Machine-learning estimates, not calculations

According to ML-r2SCAN+rVV10, Cs (111) (Im-3m)/KInTe2 (100) (I4/mcm) (remark: this method failed a lab check: work of separation) has a work of separation of 0.9 J/m².
According to ML-r2SCAN+rVV10, NbAs (101) (I4_1md)/SrMg2N2 (0001) (P-3m1) (remark: this method failed a lab check: work of separation) has a work of separation of 1.45 J/m².
According to ML-r2SCAN+rVV10, Gd2BiO2 (001) (I4/mmm)/YGe3 (010) (Cmcm) has a work of separation of 2.64 J/m².
According to ML-r2SCAN+rVV10, TiRe (110) (Pm-3m)/YZn (110) (Pm-3m) has a work of separation of 3.49 J/m².